Formula	Theory	Unrelaxed separation energy per unit area [J/m2]
1L-MoS2/Ni(111) interface	ML-r2SCAN+rVV10	1.46
1L-ZrSe3/Au(110) interface	ML-r2SCAN+rVV10	1.08
monolayer InSe on TaN(110)	ML-r2SCAN+rVV10	4.00
1L-SnSe2/Ag(110) interface	ML-r2SCAN+rVV10	1.09
monolayer InSe on Ti(10-11)	ML-r2SCAN+rVV10	5.21
1L-Bi2Se3/Zn(0001) interface	ML-r2SCAN+rVV10	0.45
1L-SnS2/TiN(110) interface	ML-r2SCAN+rVV10	4.40
1L-GeS/1T-TaSe2 interface	ML-r2SCAN+rVV10	0.32
1L-ZrS2/Sn(100) interface	ML-r2SCAN+rVV10	0.47
1L-MoSSe (S side down)/NiTe2 interface	ML-r2SCAN+rVV10	0.30
monolayer SnS on TiN(110)	ML-r2SCAN+rVV10	3.32
1L-MoS2/VN(100) interface	ML-r2SCAN+rVV10	0.68